Machine-learning estimates for possibly hypothetical materials (not first-principles results):

With ML-r2SCAN+rVV10, we obtain for the neutral Se vacancy in K4TiSe4 (P42/nmc, #137) (Se-rich limit) a formation energy E_f of 4.34 eV.